{"formula": "Mo2As (210) surface", "sg": "Pnma", "xc": "ML-RPBE", "RPBE-calculated nitrogen adsorption energy ΔE_N* [eV]": -1.04}
{"formula": "InSn2Bi (001) surface", "sg": "I4/mmm", "xc": "ML-r²SCAN+rVV10", "work function Φ [eV]": 4.19}
{"formula": "Be2AlGe2N5 (012) surface", "sg": "C2221", "xc": "ML-r²SCAN", "DFT-r2SCAN adsorption energy of atomic oxygen [eV]": 0.80}
{"formula": "CsZr16Se18", "sg": "Pmm2", "xc": "ML-r²SCAN", "formation energy [eV atom⁻¹]": -1.52}
{"formula": "interface between PtZn and ZnS(001)", "xc": "ML-r²SCAN with HSE06 band edges", "remark": "this method failed a lab check", "Ec − EF at the interface [eV]": 1.50}
{"formula": "ThZn2HgBi2Se12 (010) surface", "sg": "P21/c", "xc": "ML-r²SCAN+rVV10", "ionization energy [eV]": 5.46}
{"formula": "Mg6Ge3Te2O18", "sg": "C2/c", "xc": "ML-r²SCAN", "me* [m_e]": 0.42}
{"formula": "ordered SnI0.5Br2.5", "sg": "Amm2", "xc": "ML-r²SCAN+U+rVV10", "me* [m_e]": 0.63}
{"formula": "amorphous Ti23Te39S38", "xc": "ML-r²SCAN with HSE06's shift", "remark": "a learned potential made the glass; this method failed a lab check", "predicted Tauc gap energy ET [eV]": 1.04}
{"formula": "ScMn2Ga5", "sg": "P4/mmm", "xc": "ML-r²SCAN", "predicted VBM–CBM gap [eV]": 0.00}
{"formula": "RbNa2VBr6", "sg": "R-3", "xc": "ML-r²SCAN+U+rVV10", "me* [m_e]": 12.5}
{"formula": "titanium (Ti)", "sg": "P6/mmm", "case": "isolated Al solute atom", "xc": "ML-r²SCAN", "solution energy relative to the elemental solute [eV]": -0.91}
{"formula": "YCo2Sn5", "sg": "Immm", "xc": "ML-r²SCAN", "room-temperature resistivity [uOhm cm]": 43.4}
{"formula": "Li3TbTe3", "sg": "R-3", "xc": "ML-r²SCAN+rVV10", "shear modulus G [GPa]": 18.2}
{"formula": "Sr7Ta8N24", "sg": "I4/mmm", "xc": "ML-r²SCAN", "bulk modulus B [GPa]": 135}
{"formula": "Cd3BeSe4", "sg": "P-43m", "case": "tantalum at the cadmium position (Ta_Cd)", "xc": "ML-r²SCAN+rVV10 with HSE06 band edges", "remark": "further charges may be stable", "(0/+) thermodynamic transition level above the valence band edge [eV]": 1.97}